At the ML-HSE level, glassy Te₀.₆₅Si₀.₂₃Sb₀.₁₂ (remark: a learned potential made the glass) shows an estimated band gap excluding tail states of 1.6 eV.
At the ML-r²SCAN level, hexagonal YThZr₈Co₁₂ (space group P6/mmm, No. 191) shows a ħω_p of 2.2 eV.
According to ML-r2SCAN+rVV10 with HSE06 band edges, a film of BaSnO₃(110) (Pm-3m) on SiC(110) (F-43m) has a VBO (BaSnO₃ relative to SiC) of -2.1 eV.
At the ML-r2SCAN+rVV10 with HSE06 band edges level, ZrN(100) (Fm-3m)/Ge(100) (Fd-3m) (remark: this method failed a lab check) shows an n-type Schottky barrier height of 0.9 eV.